Estimated by a model fitted to DFT

We ran estimated DFT-HSE06 on Zr on C's site next to a vacancy of Si in 4H-SiC (P63mc) (remark: shallow levels aren't counted) and found that its E(0/1-) - E_VBM is 1.84 eV.

We ran surrogate DFT-HSE06 on La on Mo's site next to Ta on Mo's site in 2H-MoS2 (P63/mmc) (remark: shallow levels aren't counted) and found that its E(1+/0) - E_VBM is 0.03 eV.

We ran ML-estimated DFT-HSE06 on the Al-Sr pair (Al_Hf–Sr_Hf) in m-HfO2 (remark: shallow levels aren't counted) and found that its E(1-/3-) - E_VBM is 1.98 eV.

When Br on O's site next to N on O's site in α-quartz SiO2 (P3221) is calculated with ML-DFT-HSE06 (remark: shallow levels aren't counted), the E(1+/0) - E_VBM is 2.32 eV.

When the Ag-Ti pair (Ag_Si–Ti_Si) in β-Si3N4 is calculated with surrogate DFT-HSE06 (remark: shallow levels aren't counted), the E(1-/2-) - E_VBM is 2.18 eV.

We ran surrogate DFT-HSE06 on the Fe-Se pair (Fe_Ga–Se_O) in β-Ga2O3 (remark: shallow levels aren't counted) and found that its E(5+/4+) - E_VBM is 0.65 eV.

We ran estimated DFT-HSE06 on the Be-In pair (Be_Zr–In_Zr) in baddeleyite (ZrO2) (remark: shallow levels aren't counted) and found that its E(0/1-) - E_VBM is 1.05 eV.

When the S-W pair (S_P–W_Ga) in GaP is calculated with estimated DFT-HSE06 (remark: shallow levels aren't counted), the E(2+/1+) - E_VBM is 0.92 eV.

We ran estimated DFT-HSE06 on F on O's site next to Li on Al's site in alpha-Al2O3 (R-3c) (remark: shallow levels aren't counted) and found that its E(1+/0) - E_VBM is 0.88 eV.